Surrogate-model predictions

Within surrogate HSE06, the (V$_{\mathrm{O}}$–Mn$_{\mathrm{Hf}}$) defect complex in o-hafnia in Pca2$_{1}$ (remark: shallow levels aren't counted) is found to have a transition level above valence band (+2/+1) of 1.56 eV.

The (Ru$_{\mathrm{C}}$–In$_{\mathrm{Si}}$) defect complex in 4H-silicon carbide was studied in estimated HSE06, where its binding energy (positive if they attract) (In_Si(-1) + Ru_C(0) → In_Si–Ru_C(-1)) equals 0.55 eV.

Within ML-predicted HSE06, the (Ti$_{\mathrm{Ga}}$–O$_{\mathrm{N}}$) defect complex in gallium nitride is found to have a binding energy (positive if they attract) (between neutral defects) of 0.24 eV.

As on B's site next to W on B's site in h-BN in P63/mmc was studied in ML-estimated HSE06 (remark: shallow levels aren't counted), where its transition level above valence band (+4/+3) equals 0.65 eV.

Interstitial C next to interstitial Ni in diamond-cubic Ge in Fd-3m was studied in ML-HSE06 (remark: shallow levels aren't counted), where its transition level above valence band (+1/0) equals 0.01 eV.

The (Nb$_{\mathrm{Zr}}$–In$_{\mathrm{Zr}}$) defect complex in monoclinic zirconium dioxide in P2$_{1}$/c was studied in estimated HSE06, where its binding energy (positive if they attract) (In_Zr(-1) + Nb_Zr(0) → In_Zr–Nb_Zr(-1)) equals 0.07 eV.

The (V$_{\mathrm{O}}$–S$_{\mathrm{O}}$) defect complex in alpha-quartz germania was studied in estimated HSE06, where its binding energy (positive if they attract) (S_O(+1) + v_O(+2) → S_O–v_O(+3)) equals -0.55 eV.

Within ML-predicted HSE06, the (Cl$_{\mathrm{i}}$–Mn$_{\mathrm{La}}$) defect complex in hexagonal lanthana is found to have a binding energy (positive if they attract) (Fermi level at the conduction band's bottom) of 0.28 eV.

The (N$_{\mathrm{O}}$–Mn$_{\mathrm{Al}}$) defect complex in theta-aluminum oxide was studied in ML-estimated HSE06, where its binding energy (positive if they attract) (Mn_Al(+1) + N_O(+1) → Mn_Al–N_O(+2)) equals 0.27 eV.

N migration by the interstitial mechanism in ZnO in P63mc (wurtzite, charge -1) was studied in estimated HSE06, where its migration barrier equals 1.76 eV.